formula	theory	remark	estimated gap with tail states [eV]
amorphous germanium tantalum oxide (Ta/(Ge+Ta) = 0.12)	ML-HSE	a learned potential made the glass	4.9